Estimated by a model fitted to DFT

When Cmc2$_{1}$ disilicon dinitride oxide (110) deposited on P2/c scandium niobate (110) is calculated with ML-r²SCAN+rVV10, the ideal work of separation (W$_{sep}$) is 2.08 J m⁻².